Properties predicted by machine learning for known or invented materials (not simulated directly):

At the ML-DFT-PBEsol level, the tetragonal NaBa$_4$O$_4$F (001) surface (I4/m) shows a specific surface energy of 0.35 J m⁻².
According to ML-r2SCAN+rVV10 with HSE06 band edges, calcium (001) on a calcium zirconate (001) substrate has a Schottky barrier to the conduction band of 0.68 eV.
According to ML-r2SCAN, quasi-harmonic to first order, rhombohedral CoBO$_3$ (R$\bar{3}$c) has a mean linear thermal expansion coefficient at 300 K from r2SCAN of 5.0 10⁻⁶/K.
At the ML-r2SCAN with HSE06 band edges level, V$_{O}$ in trigonal Ba$_9$Ca$_3$W$_4$O$_{24}$ (barium calcium tungsten oxide) (P31m) (remark: further charges may be stable) shows a charge-state transition level (+/0) referenced to the VBM of 3.91 eV.